# A fitted model's guesses for real and hypothetical materials

Compound  Method  Remark  Electron barrier from the first layer into the second [eV]
Si0.125Ge0.875/Si0.71875Ge0.28125 on Si0.5Ge0.5(001)  ML-HSE06 + SOC  this method failed a lab check  -0.4